S2Sc5Te5(101) surface [C2/m] by ML-RPBE -> *OH adsorption energy ΔE from RPBE -1.17 eV